Estimates from a network trained on simulations for real and hypothetical materials (not simulated directly)

Crystal; Method; Remark; Refractive index at 633 nm
amorphous Zr13.8Y13.8Nb6.9O65.5; ML-r2SCAN with HSE06's shift; "a learned potential made the glass; this method failed a lab check"; 2.131
amorphous Si25.4Ge5.8Ba3.1O65.6; ML-r2SCAN with HSE06's shift; "a learned potential made the glass; this method failed a lab check"; 1.529
amorphous Ge17Al12.4Si6O64.6; ML-r2SCAN with HSE06's shift; "a learned potential made the glass; this method failed a lab check"; 1.634
amorphous Zn52Te48 oxide; ML-r2SCAN with HSE06's shift; "a learned potential made the glass; this method failed a lab check"; 2.071
amorphous Si20.3La8.1P5.4O66.2; ML-r2SCAN with HSE06's shift; "a learned potential made the glass; this method failed a lab check"; 1.623
amorphous Sn23.5In10.3Zn1.8O64.3; ML-r2SCAN with HSE06's shift; "a learned potential made the glass; this method failed a lab check"; 2.097
amorphous Al–Hf–O–N (30.7 at.% Al, 10.2 at.% Hf, 44.3 at.% O and 14.8 at.% N); ML-r2SCAN with HSE06's shift; "a learned potential made the glass; this method failed a lab check"; 1.935
amorphous Ti–Si–O–N (24.1 at.% Ti, 12.4 at.% Si, 44.4 at.% O and 19 at.% N); ML-r2SCAN with HSE06's shift; "a learned potential made the glass; this method failed a lab check"; 2.302